Neural-network predictions for real and hypothetical materials

Calculations on the Lu vacancy in Lu$_2$VO$_5$ in P2$_1$/m with ML-HSE06 (remark: further charges may be stable) yield a transition level above valence band (0/-1) of 1.0 eV.
Calculations on a Mg substitutional on Sc in scandium tantalate in P2/c with ML-HSE06 (remark: further charges may be stable) yield a transition level above valence band (0/-1) of 0.7 eV.
Calculations on a Bi substitutional on Pt in Pt$_2$ThS$_4$ in I4$_1$/a with ML-r2SCAN+rVV10 with HSE06 band edges (remark: further charges may be stable) yield a transition level above valence band (0/-1) of 1.6 eV.
With ML-r2SCAN with HSE06 band edges, we obtain for the N self-interstitial in CaSi$_7$N$_{10}$ in Pc (remark: further charges may be stable) a transition level above valence band (0/-1) of 2.6 eV.